Properties predicted by machine learning for materials that may not exist

At the ML-r²SCAN level, Sc3NiIr2 [P4/mmm] shows a lowest plasmon of 12.8 eV.